Estimates from a network trained on simulations for real and hypothetical materials:

Crystal	Symmetry	System	Functional	Surface energy [J/m2]
(112) Rh3ScLaCN surface	P1, no. 1	-	ML-DFT-r2SCAN	1.45
(10-11) Zn2SrF6 surface	P-31m, no. 162	-	ML-DFT-r2SCAN	0.55
Rb2NaNb3Te3O18	F-43m	(110) surface	ML-DFT-r2SCAN	1.16
Nb4SiC2	Cmcm	(130) surface	ML-DFT-r2SCAN	1.92